Estimates, from a fitted model

# ML-estimated energy gap [eV]; ML-estimated bulk modulus [GPa]
Ho2Ag3BiS6 = 1.56, 62
Pd0.04Co0.96I2 = 3.10, 15
As1.1Br4.9Hg4In = 2.24, 22
Ba2NdO6P (space group C2/m, #12) = 5.43, 120
Ba0.96Sr0.04Se = 3.49, 41
MgRbSbSe3 (space group P2_1/c, #14) = 1.78, 20
Cu1.92S0.39O0.39N0.3 = 1.55, 100
Cs2NiSe8Sn3 = 1.29, 20
Mg0.61Cd0.39Se = 3.04, 51
EuF3K = 3.02, 44
Br6Cl12Mo3Se10Te = 1.65, 13
Sm0.85Eu0.15ScO3 = 4.06, 170
Rb9TlPb3Cl16 = 3.83, 14
C4Se3Br3N5 = 3.06, 11
Tm1.8Tb0.2O3 = 5.41, 150
LiEuF3 = 3.72, 71
Cd2NiO6Os = 0.41, 170
MgY2S2.75Se1.25 = 3.03, 66
Cs0.3K0.7Te2 = 0.99, 14
AgBiBr4I2Rb2 = 2.14, 21
As0.59P0.41 = 0.18, 31
AlN0.99O0.01 = 6.14, 210
AsPtSb (space group F-43m, #216) = 0.27, 180
O6SmTaZr = 4.32, 160